Estimates, from a fitted model

Columns: ML-estimated a lattice parameter [Å]; ML-estimated highest phonon frequency [cm⁻¹]; ML-estimated volume per atom [Å^3]
rhombohedral Gd0.71Ce0.29Ni3 (R-3m): 4.984, 290, 14.62
tetragonal K3Sc0.98Ce0.02F6 (I4/m): 9.19, 490, 17.27
cubic KI0.08Br0.92 (Fm-3m): 7.33, 130, 36.9
tetragonal Y0.4Er0.6PO4 (I4_1/amd): 7.08, 1100, 11.95
Bi4MnS6O (P63mc): 4.799, 390, 23.1
tetragonal Ca0.22Pr1.78CoO4 (I4/mmm): 4.180, 670, 13.17
cubic Hf0.98Zr0.02N0.94 (Fm-3m): 4.821, 520, 11.58
tetragonal Co0.93Mo0.07O2 (P4_2/mnm): 4.019, 780, 9.84
tetragonal CsAgS (P4/nmm): 5.053, 240, 29.8
tetragonal Ag2Se9Rh14 (I4/m): 9.56, 280, 16.41
ZrNiAs (F-43m): 5.686, 280, 15.28
Cs2CdPdBr6 (I4/mmm): 9.41, 240, 33.4
tetragonal TmBr2N2 (P4/mbm): 6.76, 1400, 22.6
tetragonal CeFeSbO (P4/nmm): 4.059, 430, 19.20
hexagonal La3CoCrSe7 (P6_3): 10.81, 270, 24.3
cubic TiCoSb0.9Sn0.1 (F-43m): 6.023, 280, 16.96
cubic OSbSe (P2_13): 6.152, 550, 21.3
tetragonal Cs3CdCl5 (I4/mcm): 9.76, 240, 35.2
CeRh3N (Pm-3m): 4.098, 440, 14.37
tetragonal TmCoPd5 (P4/mmm): 4.015, 230, 15.50
cubic Rb1.88Cs0.12TeBr6 (Fm-3m): 10.90, 200, 35.0
Mg6Co16As7 (Fm-3m): 8.01, 350, 13.15
tetragonal Na3Mo0.7W0.3ClO4 (P4/nmm): 7.92, 930, 16.68
half-Heusler ZrSnPt: 6.32, 200, 21.2
tetragonal MgNiSn (P4/nmm): 5.750, 260, 18.42
tetragonal Cr5PSi2 (I4/mcm): 7.13, 500, 12.05
tetragonal GdHoV2Se8 (I4_1/amd): 8.67, 330, 24.8
cubic Ti0.25Cr2.75 (Fd-3m): 7.83, 400, 12.37
hexagonal TiGe4Rh6 (P-6m2): 6.92, 320, 14.37
trigonal KCaBiF6 (P-31c): 5.764, 440, 15.20
cubic PtCo2 (Fd-3m): 3.562, 250, 12.62
hexagonal CsPt2W9 (P6/mmm): 5.725, 260, 17.18